Estimated by a model fitted to DFT

formula & space group & system & theory & remark & result \\
\hline
baddeleyite-type hafnia & - & pair made of a Ba substitutional on Hf and a Na substitutional on Hf (BaHf–NaHf) & ML-predicted hybrid DFT (HSE06) & shallow levels aren't counted & E(−3/−5) - E_VBM 2.68 eV \\
wurtzite aluminum nitride & P63mc & pair made of a Ba substitutional on Al and a vacant Al site (BaAl–VAl) & ML-hybrid DFT (HSE06) & shallow levels aren't counted & E(−2/−3) - E_VBM 3.14 eV \\
rhombohedral perovskite LAO & - & pair made of a Ba substitutional on La and a Mn substitutional on La (BaLa–MnLa) & surrogate hybrid DFT (HSE06) & shallow levels aren't counted & E(+2/+1) - E_VBM 0.27 eV \\
alpha-quartz silicon dioxide & P3221 & pair made of a vacant Si site and H at an interstitial site (Va_Si–H_i) & ML-hybrid DFT (HSE06) & shallow levels aren't counted & E(−1/−2) - E_VBM 4.89 eV \\
monoclinic gallium(III) oxide & - & pair made of a Se substitutional on O and a Ti substitutional on Ga (SeO–TiGa) & ML-hybrid DFT (HSE06) & shallow levels aren't counted & E(+3/+1) - E_VBM 1.11 eV \\
tungstenite (tungsten disulphide) & P63/mmc & pair made of a Be substitutional on W and an O substitutional on S (BeW–OS) & ML-hybrid DFT (HSE06) & shallow levels aren't counted & E(−2/−3) - E_VBM 1.13 eV \\
wurtzite gallium(III) nitride & - & pair made of a B substitutional on Ga and Fe at an interstitial site (B_Ga–Fe_i) & surrogate hybrid DFT (HSE06) & shallow levels aren't counted & E(+3/+2) - E_VBM 0.2 eV \\
4H-silicon carbide & - & pair made of a Mg substitutional on C and a vanadium substitutional on Si & ML-predicted hybrid DFT (HSE06) & shallow levels aren't counted & E(+1/0) - E_VBM 0.97 eV \\
baddeleyite (zirconium dioxide) & - & pair made of a Be substitutional on Zr and a Zr-on-O antisite (BeZr–ZrO) & ML-estimated hybrid DFT (HSE06) & shallow levels aren't counted & E(+2/0) - E_VBM 3.61 eV \\
alpha-aluminum oxide & R-3c & pair made of a Cl substitutional on O and a Lu substitutional on Al (ClO–LuAl) & ML-predicted hybrid DFT (HSE06) & shallow levels aren't counted & E(+1/−1) - E_VBM 7.74 eV \\
bixbyite indium(III) oxide & Ia-3 & pair made of a Be substitutional on In and a Mg substitutional on In (BeIn–MgIn) & ML-hybrid DFT (HSE06) & shallow levels aren't counted & E(0/−1) - E_VBM 1.49 eV \\
zinc-blende gallium(III) arsenide & F-43m & pair made of a Hf substitutional on Ga and a native As interstitial (Hf_Ga–As_i) & surrogate hybrid DFT (HSE06) & shallow levels aren't counted & E(+1/0) - E_VBM 0.45 eV \\
diamond cubic silicon & Fd-3m & pair made of substitutional Au and substitutional O (AuSi–OSi) & ML-predicted hybrid DFT (HSE06) & shallow levels aren't counted & E(0/−1) - E_VBM 0.79 eV \\
rutile germania & P42/mnm & pair made of a Si substitutional on O and a Sn substitutional on Ge (SiO–SnGe) & ML-hybrid DFT (HSE06) & shallow levels aren't counted & E(+2/0) - E_VBM 2.14 eV \\
cubic diamond (carbon) & - & pair made of substitutional Ag and substitutional Si (AgC–SiC) & estimated hybrid DFT (HSE06) & shallow levels aren't counted & E(0/−1) - E_VBM 1.55 eV \\
CaF2 & Fm-3m & Y on Ca's site next to a vacancy of Ca & ML-predicted hybrid DFT (HSE06) & shallow levels aren't counted & E(+1/0) - E_VBM 1.35 eV \\
rutile TiO2 & P42/mnm & C on O's site next to Mg on Ti's site & surrogate hybrid DFT (HSE06) & shallow levels aren't counted & E(−3/−4) - E_VBM 2.86 eV \\
h-boron nitride & P63/mmc & pair made of a vacant B site and Cr at an interstitial site (Va_B–Cr_i) & ML-predicted hybrid DFT (HSE06) & shallow levels aren't counted & E(+1/0) - E_VBM 1.93 eV \\